Neural-network predictions.

A (001) slab of SnAg2 in #139 was studied in ML-RPBE, where its energy of adsorption of OH (GGA-RPBE) equals 0.49 eV.